Values estimated by a neural network for materials that may not exist (not calculations):

When Y16Tl9Cu2Au3 (space group I-4) is calculated with ML-DFT-r2SCAN, the Debye temperature θ_D is 217 K.